Estimates for ideal, clean interfaces

Fm-3m Co2FeAl(100) on P63/mmc Ti(10-11) was studied in ML-r2SCAN+rVV10, where its work of separation (WoS) equals 5.7 J/m^2.